formula & space group & system & functional & remark & result \\
\hline
Al2Se2S & Cc & - & ML-r2SCAN and r2SCAN+rVV10 & - & ε_∞ 5.01 \\
In0.3125Ga0.6875As/Zn0.875Mg0.125S0.375Te0.625 on GaAs(001) & - & - & ML-HSE06 + spin-orbit coupling & this method failed a lab check & conduction band offset E_c(second layer) − E_c(first layer) 0.75 eV \\
Ni(111) on Nb2O5(110) (B-type pentoxide structure) & - & - & ML-r2SCAN+rVV10 with HSE06 band edges & - & barrier height Φ_Bn 1.09 eV \\
NaYOTe & P4/nmm, #129 & at 300 K & ML-r2SCAN & - & isotopically pure κ_ph 3.6 W/(m K) \\
GaLuGdSiO₆ & P2₁/c, #14 & (100) surface plane, from the bulk band edges & ML-HSE06 & - & valence band maximum below the vacuum level 5.39 eV \\
AgYSe2 & R-3m & (0001) surface & an ML model of the study of adsorption in HSE06+D4 (starting from r2SCAN+rVV10's structures) & - & energy change on oxygen adsorption using the HSE06 hybrid functional with Grimme's D4 dispersion 2.39 eV \\
AlGaSb (43.75% Al)/HgZnTe (50% Hg), coherently strained to (001)-oriented Zn₀.₇₅Cd₀.₂₅Te & - & - & ML-HSE06 + spin-orbit coupling & this method failed a lab check & conduction band offset E_c(second layer) − E_c(first layer) -0.54 eV \\
La2PuI2Br3O & P3m1 & - & ML-r2SCAN+rVV10 & - & plasma frequency 0.27 eV \\
Rh(100) (Fm3̄m) deposited on GaO₂H(100) (Pnma) & - & - & ML-r2SCAN+rVV10 with HSE06 band edges & this method failed a lab check & barrier height Φ_Bn 1.23 eV \\
BeCd₃S₄ & I4̄2m, #121 & - & ML-r2SCAN & - & valence-band hole effective mass 0.93 m_e \\
CeK₂CsF₆ & R3, #146 & - & ML-r2SCAN+U+rVV10 & - & valence-band hole effective mass 48 m_e \\
Ga₃ZnMnZr₂Hf₆ & P4mm, #99 & - & ML-r2SCAN & - & enthalpy of formation -0.31 eV atom⁻¹ \\
NaNpWO₈S & Cc, #9 & - & ML-r2SCAN & - & valence-band hole effective mass 27.6 m_e \\
GeSi3 & P-4m2 & Si vacancy & ML-r2SCAN with HSE06 band edges & further charges may be stable & trap level E_t − E_v (−/0) 0.58 eV \\
Mg₄Ca₈TeSe₉S₂ & Pmn2₁, #31 & - & ML-r2SCAN & - & ion-clamped dielectric constant (r²SCAN) 5.19 \\
Ta₂C(011̄1) (P3̄m1) deposited on Nb₂O₅(001) (C2/c) & - & - & ML-r2SCAN+rVV10 with HSE06 band edges & this method failed a lab check & barrier height Φ_Bn 0.41 eV \\